These calculated values have been blurred a little, so none is exact

With approximate HSE06, we obtain for a vacancy left by a missing O atom adjacent to Ti substituting for Zr in m-ZrO2 a binding energy (positive if they attract) (Ti_Zr(0) + v_O(+2) → Ti_Zr–v_O(+2)) of 0.46 eV.
Calculations on the Lu_Hf-Mg_Hf pair in monoclinic HfO2 with approximate HSE06 (remark: the host may rearrange around Lu_Hf–Mg_Hf(+1); the host may rearrange around Mg_Hf(+1)) yield a binding energy of the pair in charge state +1 of 0.55 eV.
With approximate HSE06, we obtain for a complex of Ga replacing an Al atom and substitutional Hf on the Al sublattice in wurtzite AlN a binding energy associated with Ga_Al(0) + Hf_Al(0) → Ga_Al–Hf_Al(0) of -0.48 eV.
Calculations on an interstitial H atom and substitutional Cl on the S site side by side in bulk 2H-WS2 with approximate HSE06 yield a binding energy with the Fermi level at the conduction band's bottom of 0.94 eV.
With approximate HSE06, we obtain for the first-neighbour pair formed by Mg substituting for Cu and a single O vacancy in cuprite Cu2O (remark: the host may rearrange around Mg_Cu(-1)) a binding energy (positive if they attract) (Fermi level at the conduction band's bottom) of 0.36 eV.
With approximate HSE06, we obtain for a vacant Si site next to the Si vacancy in 3C-SiC (space group F-43m) (remark: v_Si–v_Si(0) can rearrange into a lower defect; v_Si can rearrange into a lower defect) a binding energy of the neutral pair of -0.15 eV.
Calculations on the In_Zn-V_O complex in wurtzite ZnO with approximate HSE06 yield a binding energy (positive if they attract) (In_Zn(+1) + v_O(+2) → In_Zn–v_O(+3)) of -1.14 eV.
Calculations on Mg on the B sublattice and C substituting for N on neighbouring sites in bulk hexagonal BN with approximate HSE06 (remark: C_N–Mg_B(-1) has rearranged away from the named sites) yield a binding energy (positive if they attract) (C_N(0) + Mg_B(-1) → C_N–Mg_B(-1)) of 0.65 eV.
With approximate HSE06, we obtain for Mg on Si's site next to a vacancy of N in β-Si3N4 an association energy for Mg_Si(-2) + v_N(0) → Mg_Si–v_N(-2) of 1.49 eV.
With approximate HSE06, we obtain for an extra, interstitial hydrogen atom beside lanthanum substituting for hafnium in hafnon, HfSiO4 a reaction energy gain for La_Hf(-1) + H_i(-1) → La_Hf–H_i(-2) of 0.11 eV.
Calculations on C on Ge's site next to C on Ge's site in diamond-cubic Ge with approximate HSE06 yield a binding energy for all-neutral constituents of -1.35 eV.
Calculations on a single Zr atom replacing Y adjacent to Al substituting for Y in bixbyite Y2O3 with approximate HSE06 yield a pair binding energy (Al_Y(0) + Zr_Y(0) → Al_Y–Zr_Y(0)) of 0.29 eV.